Estimated by a model fitted to DFT

formula & theory & remark & result \\
\hline
I4/mmm Ca4Sb2O(001) on Fm-3m PbSe(110) & ML-r²SCAN+rVV10 & - & work of separation per unit area 0.58 J m-2 \\
F-43m AlAs(110) on Pa-3 PtP2(110) & ML-r²SCAN+rVV10 & - & work of separation per unit area 1.83 J m-2 \\
Pmmn RuB2(001) on P42/nmc Nb4O5(100) & ML-r²SCAN+rVV10 & - & work of separation per unit area 5.04 J m-2 \\
P6$_4$22 TaSi$_2$ (10$\bar{1}$0)/P6$_3$/mmc Ru (10$\bar{1}$0) interface & ML-r²SCAN+rVV10 & - & work of separation per unit area 4.78 J m-2 \\
I4/mmm Gd2BiO2(001) on P4/mbm Mo3B2(100) & ML-r²SCAN+rVV10 & - & work of separation per unit area 3.22 J m-2 \\
R-3m CsICl2(10-11) on F-43m BP(110) & ML-r²SCAN+rVV10 & - & work of separation per unit area 0.89 J m-2 \\
R-3m Bi(01-12) on P6/mmm LaZn5(11-21) & ML-r²SCAN+rVV10 & - & work of separation per unit area 1.71 J m-2 \\
P$\bar{4}$m2 Ga$_2$AsP (112) [zincblende (110)]/F$\bar{4}$3m AlSb (110) interface & ML-r²SCAN+rVV10 & - & work of separation per unit area 0.8 J m-2 \\
Ga(010) on CaSnO3(001) (orthorhombic perovskite structure) & ML-r²SCAN+rVV10 & this method failed a lab check: a work of adhesion's change between two substrates & interface separation energy 1.52 J m-2 \\
Fm$\bar{3}$m Rh$_2$P (111)/P6$_3$mc CdSe (11$\bar{2}$0) interface & ML-r²SCAN+rVV10 & this method failed a lab check: work of separation & work of separation per unit area 1.06 J m-2 \\
Fm-3m Cu(111) on F-43m ZnS(100) & ML-r²SCAN+rVV10 & this method failed a lab check: work of separation & work of separation per unit area 1.39 J m-2 \\
R$\bar{3}$m RbLuSe$_2$ (10$\bar{1}$4)/Pcca BiGaO$_3$ (001) interface & ML-r²SCAN+rVV10 & - & work of separation per unit area 0.71 J m-2 \\
P6$_3$/mmc RhTe (10$\bar{1}$0)/P4/nmm SrHCl (001) interface & ML-r²SCAN+rVV10 & this method failed a lab check: work of separation & work of separation per unit area 0.18 J m-2 \\
Pm$\bar{3}$m KMgH$_3$ (110)/Fm$\bar{3}$m CeO$_2$ (110) interface & ML-r²SCAN+rVV10 & - & work of separation per unit area 1 J m-2 \\
I4/mmm In (110)/I$\bar{4}$2d CuInS$_2$ (110) interface & ML-r²SCAN+rVV10 & this method failed a lab check: work of separation & work of separation per unit area 0.8 J m-2 \\
MgF$_2$ (110)–Na (110) interface & ML-r²SCAN+rVV10 & this method failed a lab check: a work of adhesion's change between two substrates & interface separation energy 0.5 J m-2 \\
P6$_3$/mmc PtSb (10$\bar{1}$0)/I4/mmm Pt$_2$Si (112) interface & ML-r²SCAN+rVV10 & - & work of separation per unit area 1.99 J m-2 \\
Pm-3m KMgH3(110) on Fm-3m SrS(100) & ML-r²SCAN+rVV10 & - & work of separation per unit area 0.47 J m-2 \\
Fm-3m Al(111) on P-6m2 NbN(10-10) & ML-r²SCAN+rVV10 & - & work of separation per unit area 2.14 J m-2 \\
Cmcm VB (010)/Fd$\bar{3}$m Ge (111) interface & ML-r²SCAN+rVV10 & this method failed a lab check: work of separation & work of separation per unit area 2.96 J m-2 \\
C2/c Pd$_5$B$_2$ (100)/Fm$\bar{3}$m Au (110) interface & ML-r²SCAN+rVV10 & - & work of separation per unit area 2.69 J m-2 \\
P63/mmc ZrNi3(0001) on P63/mcm Ta5N6(0001) & ML-r²SCAN+rVV10 & - & work of separation per unit area 3.58 J m-2 \\
P6$_3$/mmc Tc (10$\bar{1}$0)/Pm$\bar{3}$m ScAl$_3$ (110) interface & ML-r²SCAN+rVV10 & - & work of separation per unit area 3.53 J m-2 \\
Pnma LaBO$_3$ (100)/C2/m Gd$_3$BiO$_3$ (20$\bar{1}$) interface & ML-r²SCAN+rVV10 & - & work of separation per unit area 1.55 J m-2 \\
P-3m1 HfTe2(0001) on Fm-3m Al(110) & ML-r²SCAN+rVV10 & - & work of separation per unit area 0.48 J m-2 \\
Fd$\bar{3}$m LiGa (111)/Pm$\bar{3}$m Ti$_3$InN (111) interface & ML-r²SCAN+rVV10 & - & work of separation per unit area 1.92 J m-2 \\
Im$\bar{3}$m Fe (100)/P6/mmm TaB$_2$ (0001) interface & ML-r²SCAN+rVV10 & - & work of separation per unit area 5.02 J m-2 \\
P63/mmc Ti3SiC2(0001) on I4/mcm Pt3Ge(211) & ML-r²SCAN+rVV10 & - & work of separation per unit area 5.18 J m-2 \\
Fm$\bar{3}$m Cu (110)/I4/m Zr$_5$Te$_4$ (100) interface & ML-r²SCAN+rVV10 & - & work of separation per unit area 1.11 J m-2 \\
Re(0001) on NaF(110) (rock salt structure) & ML-r²SCAN+rVV10 & this method failed a lab check: a work of adhesion's change between two substrates & interface separation energy 0.54 J m-2 \\
P$\bar{6}$m2 TaN (10$\bar{1}$1)/Cmc2$_1$ Ag$_5$SbS$_4$ (010) interface & ML-r²SCAN+rVV10 & this method failed a lab check: work of separation & work of separation per unit area 3 J m-2 \\
Pnma PtSi (011)/I4/mcm Mo$_2$B (101) interface & ML-r²SCAN+rVV10 & - & work of separation per unit area 3.61 J m-2 \\